* DyMn2Ge2 (I4/mmm): ML-r²SCAN ħω_p 2.03 eV